Estimates for ideal, clean interfaces

With ML-estimated r2SCAN+rVV10, we obtain for a P6_3/mmc Hf3Al3C5(0001)/Fd-3m ZrMo2(100) stack an ideal work of separation (W_sep) of 3.2 J m-2.

With ML-estimated r2SCAN+rVV10, we obtain for a P6/mmm HfB2(10-11)/P31c Si3N4(10-10) stack (remark: this method failed a lab check: work of separation) an ideal work of separation (W_sep) of 2.5 J m-2.

Calculations on a P4/mmm NbIr(101)/I4/m Zr5Te4(110) stack with ML-estimated r2SCAN+rVV10 yield an ideal work of separation (W_sep) of 2 J m-2.

With ML-estimated r2SCAN+rVV10, we obtain for a P6_3/mmc AuSn(0001)/Pm-3m Cu3Au(100) stack an ideal work of separation (W_sep) of 2.6 J m-2.

Calculations on I-42m Ag2BaGeS4(110) on Fm-3m Na2S(111) with ML-estimated r2SCAN+rVV10 yield an ideal work of separation (W_sep) of 0.7 J m-2.

Calculations on a P2_12_12 Pd7Se4(110)/Pm-3m AuZn(110) stack with ML-estimated r2SCAN+rVV10 yield an ideal work of separation (W_sep) of 2.1 J m-2.

Calculations on a film of Re(0001) on NbC(110) with ML-estimated r2SCAN+rVV10 (remark: this method has passed no lab check, and failed one on pairs that react) yield a separation work of 5.3 J m-2.

Calculations on P6/mmm SrPd5(10-10) on Pm-3n Nb3Au(110) with ML-estimated r2SCAN+rVV10 yield an ideal work of separation (W_sep) of 4.8 J m-2.

Calculations on Im-3m K(100) on Pm-3m ThRh3(100) with ML-estimated r2SCAN+rVV10 yield an ideal work of separation (W_sep) of 1.5 J m-2.

Calculations on a Fm-3m Ag(110)/C2/m Nb2Se(001) stack with ML-estimated r2SCAN+rVV10 yield an ideal work of separation (W_sep) of 1.2 J m-2.

With ML-estimated r2SCAN+rVV10, we obtain for P63/mmc GaS(0001) on Pnnm RuSb2(010) an ideal work of separation (W_sep) of 0.3 J m-2.

Calculations on a film of Pb(001) on Li2O(110) with ML-estimated r2SCAN+rVV10 (remark: this method failed a lab check: a work of adhesion's change between two substrates) yield a separation work of 0.5 J m-2.

With ML-estimated r2SCAN+rVV10, we obtain for a P6_3/mmc Ti(0001)/Pbcn FeAl3Si2(001) stack an ideal work of separation (W_sep) of 4 J m-2.

Calculations on a film of CuAu(101) on CaMoO4(112) with ML-estimated r2SCAN+rVV10 (remark: this method failed a lab check: a work of adhesion's change between two substrates) yield a separation work of 0.5 J m-2.

Calculations on a Fd-3m TiW(100) [bcc (100)]/Im-3m K(110) stack with ML-estimated r2SCAN+rVV10 yield an ideal work of separation (W_sep) of 0.8 J m-2.

With ML-estimated r2SCAN+rVV10, we obtain for a Cmcm YSi(111)/P-3m1 MgBe2N2(10-11) stack (remark: this method failed a lab check: work of separation) an ideal work of separation (W_sep) of 0.8 J m-2.

With ML-estimated r2SCAN+rVV10, we obtain for a film of Nb(110) on KTaO3(110) (remark: this method failed a lab check: a work of adhesion's change between two substrates) a separation work of 1.8 J m-2.

With ML-estimated r2SCAN+rVV10, we obtain for a Pbcn V2C(010)/R-3m YOF(0001) stack (remark: this method failed a lab check: work of separation) an ideal work of separation (W_sep) of 1.2 J m-2.

With ML-estimated r2SCAN+rVV10, we obtain for a Pm-3m HfRu(110)/Pm-3m SrMg(100) stack an ideal work of separation (W_sep) of 2.4 J m-2.

Calculations on a Fm-3m K2SnCl6(100)/I4/mmm KrF2(112) stack with ML-estimated r2SCAN+rVV10 yield an ideal work of separation (W_sep) of 0.2 J m-2.

With ML-estimated r2SCAN+rVV10, we obtain for Pnma Co2Si(100) on Fm-3m TaC(100) an ideal work of separation (W_sep) of 4.4 J m-2.

Calculations on a P6_3/mmc Pt2B(0001)/Pm-3m TiRu(110) stack with ML-estimated r2SCAN+rVV10 yield an ideal work of separation (W_sep) of 4.7 J m-2.

Calculations on Fm-3m Cu(110) on P63/mmc Be(0001) with ML-estimated r2SCAN+rVV10 yield an ideal work of separation (W_sep) of 3.1 J m-2.

Calculations on a P4/mmm CuAu(101)/P4/mmm K2PdCl4(201) stack with ML-estimated r2SCAN+rVV10 (remark: this method failed a lab check: work of separation) yield an ideal work of separation (W_sep) of 0.5 J m-2.

With ML-estimated r2SCAN+rVV10, we obtain for a film of V(110) on SnO2(110) (remark: this method failed a lab check: a work of adhesion's change between two substrates) a separation work of 4.6 J m-2.

With ML-estimated r2SCAN+rVV10, we obtain for Fd-3m MgCu2(100) on Fm-3m Pt(111) an ideal work of separation (W_sep) of 3.9 J m-2.

With ML-estimated r2SCAN+rVV10, we obtain for a Cmcm YGe3(021)/P4/nmm HfSiS(001) stack an ideal work of separation (W_sep) of 0.5 J m-2.

Calculations on a P6_222 NbSi2(10-11)/P6_3/mmc PdTe(10-11) stack with ML-estimated r2SCAN+rVV10 yield an ideal work of separation (W_sep) of 2.3 J m-2.

Calculations on a R-3c Ti2O3(0001)/Fm-3m ThN(100) stack with ML-estimated r2SCAN+rVV10 yield an ideal work of separation (W_sep) of 2.7 J m-2.

With ML-estimated r2SCAN+rVV10, we obtain for R-3m TlBiS2(10-11) on R-3m Ca2PI(0001) an ideal work of separation (W_sep) of 0.3 J m-2.

With ML-estimated r2SCAN+rVV10, we obtain for a Pm-3m VTc(100)/Pnma PdGe(011) stack an ideal work of separation (W_sep) of 3.4 J m-2.

Calculations on R-3m LaCuO2(01-12) on I4/mcm RbN3(001) with ML-estimated r2SCAN+rVV10 yield an ideal work of separation (W_sep) of 0.5 J m-2.